Task: estimate the ML-r2SCAN+rVV10 with HSE06 band edges result for a Cd self-interstitial in CdFe2S4 (P-3m1, #164) (optimal growth conditions for forming the defect) (remark: further charges may be stable).
Answer: formation energy with the Fermi level at midgap 0.8 eV

Task: estimate the ML-r2SCAN with HSE06 band edges result for Cr incorporated on the Mg sublattice in MgGeO3 (Cmcm, #63) (optimal growth conditions for forming the defect) (remark: further charges may be stable).
Answer: formation energy with the Fermi level at midgap 0.0 eV